Estimates, from a fitted model

For each compound: ML-estimated thermal conductivity [W/(m K)]; ML-estimated indentation hardness [GPa]; ML-estimated modulus of compression [GPa]; ML-estimated modulus of rigidity [GPa]
La2Fe4O9 4.1 7.4 140 56
CeSbTe2O 0.73 2.0 49 21
Bi2CaSr2 1.2 1.5 31 18
Bi5Ag2Tm2 14 1.5 61 20
K0.06Tl0.94DyTe2 0.8 1.3 32 19
Cd0.96Be0.04Te 2.8 0.78 43 15
KPSO6 [P21/c] 1.9 2.2 32 18
Sr0.01Ba0.99ZrS3 1.5 2.9 74 35